ML-r²SCAN + SOC gives ReB2S4 (#2) a spin-splitting parameter α of the conduction band of 0.0000 eV Å. ML-r²SCAN + SOC gives C10H18P2Pb (#15) a spin-splitting parameter α of the conduction band of 0.0000 eV Å. ML-r²SCAN + SOC predicts that Ba3In2N4 (#58) has a spin-splitting parameter α of the conduction band of 0.0000 eV Å. ML-r²SCAN + SOC predicts that La3ReO8 (#14) has a spin-splitting parameter α of the conduction band of 0.0000 eV Å. ML-r²SCAN + SOC predicts that TlAlW2O8 (#164) has a spin-splitting parameter α of the conduction band of 0.0000 eV Å. ML-r²SCAN + SOC gives K2SrCeS4 (#10) a spin-splitting parameter α of the conduction band of 0.0000 eV Å. ML-r²SCAN + SOC predicts that zinc acetylide (#205) has a spin-splitting parameter α of the conduction band of 0.0000 eV Å. ML-r²SCAN + SOC gives SrInAsO (#26) a spin-splitting parameter α of the conduction band of 0.1736 eV Å. ML-r²SCAN + SOC gives TiNpTe4(TeH)2 (#2) a spin-splitting parameter α of the conduction band of 0.0000 eV Å. ML-r²SCAN + SOC predicts that SnCN2 (#62) has a spin-splitting parameter α of the conduction band of 0.0000 eV Å. ML-r²SCAN + SOC predicts that Rb2SBr4Cl2 (#139) has a spin-splitting parameter α of the conduction band of 0.0000 eV Å. ML-r²SCAN + SOC predicts that CaMn3Sn4O12 (#204) has a spin-splitting parameter α of the conduction band of 0.0000 eV Å.